Machine-learning estimates, not calculations

Vacancy-assisted diffusion of substitutional Ru on C sites in 4H-CSi (P63mc, No. 186) (2- charge state) was studied in ML-predicted r2SCAN, where its migration barrier equals 4.15 eV.
Ti migration by the interstitial mechanism in CdTe (F-43m) (zinc-blende, charge +4) was studied in surrogate HSE06, where its migration barrier equals 1.4 eV.
Interstitial Pt diffusion in zinc-blende InP (F-43m, No. 216) (1+ charge state) was studied in ML-estimated r2SCAN, where its migration barrier equals 0.55 eV.
Vacancy-assisted diffusion of substitutional N on As sites in zinc-blende AlAs (F-43m, No. 216) (3- charge state) was studied in estimated r2SCAN, where its migration barrier equals 2.7 eV.
Within ML-predicted r2SCAN, interstitial Ag diffusion in wurtzite GaN (P63mc, No. 186) (1+ charge state) is found to have a migration barrier of 0.79 eV.
Within estimated r2SCAN, interstitial P diffusion in corundum Al2O3 (R-3c, No. 167) (1+ charge state) is found to have a migration barrier of 1.94 eV.
Within surrogate r2SCAN, I migration by the interstitial mechanism in SiO2 (P3221) (α-quartz, charge -1) is found to have a migration barrier of 0.37 eV.
Within surrogate r2SCAN, interstitial Ru diffusion in cuprite Cu2O (Pn-3m, No. 224) (1+ charge state) is found to have a migration barrier of 0.75 eV.
La migration by the vacancy mechanism in TiSi2 (Fddd) (C54, on Ti's site, paired with a vacancy of Ti) was studied in ML-estimated r2SCAN, where its migration barrier equals 4.08 eV.
Within ML-predicted r2SCAN, interstitial Au diffusion in zinc-blende SeZn (F-43m, No. 216) (1- charge state) is found to have a migration barrier of 0.75 eV.
Vacancy-assisted diffusion of substitutional La on Zn sites in zinc-blende SZn (F-43m, No. 216) (1- charge state) was studied in estimated r2SCAN, where its migration barrier equals 1.79 eV.
S migration by the vacancy mechanism in BeO (P63mc) (wurtzite, on O's site, paired with a vacancy of O, charge +2) was studied in estimated HSE06, where its migration barrier equals 2.66 eV.
Vacancy-assisted diffusion of substitutional Ga on Si sites in orthorhombic NiSi (Pnma, No. 62) was studied in estimated r2SCAN, where its migration barrier equals 1.69 eV.
Within ML-HSE06, Zr migration by the interstitial mechanism in La2O3 (P-3m1) (hexagonal, charge +4) is found to have a migration barrier of 1.72 eV.
Within estimated r2SCAN, Ta migration by the interstitial mechanism in LaAlO3 (R-3c) (rhombohedral, charge +3) is found to have a migration barrier of 1.99 eV.
Vacancy-assisted diffusion of substitutional Nb on Au sites in fcc Au (Fm-3m, No. 225) was studied in ML-predicted r2SCAN, where its migration barrier equals 0.92 eV.